triclinic Ra2Co(SeO3)3 (P-1) was studied in ML-r2SCAN+U, where its E_f equals -1.78 eV per atom. Within ML-r2SCAN with HSE06 band edges, carbon replacing nitrogen in orthorhombic BaSi6ON8 (Imm2) (remark: further charges may be stable) is found to have a transition level ε(0/1-) measured from the VBM of 1.81 eV. Within ML-r2SCAN+rVV10, triclinic GaGe2SbTe6 (P1) is found to have an estimated energy band gap of 0.56 eV. The (001) surface of MgAl2V3O8 (C2/m) (from the bulk band edges) was studied in ML-DFT-r2SCAN, where its ionisation energy equals 3.52 eV. Within ML-r2SCAN+rVV10, monoclinic RbCrP2Se6S (C2) is found to have a m_h* of 2.60 m0. Within ML-r2SCAN+rVV10, triclinic C15H12N2O4 (P-1) is found to have a m_h* of 8.9 m0. rhombohedral ordered Sr0.5Ca0.5F2 (R-3m) (at 300 K) was studied in ML-DFT-r2SCAN, where its isotopically pure lattice thermal conductivity equals 5.3 W/m·K. a cadmium/a-SiO2 stack was studied in ML-DFT-r2SCAN (remark: a learned potential made the glass; this method failed a lab check), where its effective gate work function φ_m,eff equals 3.84 eV. the interface of MgSTe (Te fraction 0.125) with aluminum antimonide (substrate: GaAs(001)) was studied in ML-HSE06+SOC (remark: this method failed a lab check), where its CBO (AlSb − MgS0.875Te0.125) equals -0.24 eV. monoclinic Ca2Al (C2/m) was studied in ML-r2SCAN, from the Fermi surface, where its ⟨ω_p⟩ equals 2.89 eV. the rhombohedral Ba7Th(BO3)6 (3-2-12) surface (R-3) was studied in ML-DFT-r2SCAN, where its ionisation energy equals 4.47 eV. The (001) surface of Sr2ZnTeO6 (C2/m) (from the bulk band edges) was studied in ML-DFT-r2SCAN, where its ionisation energy equals 5.24 eV.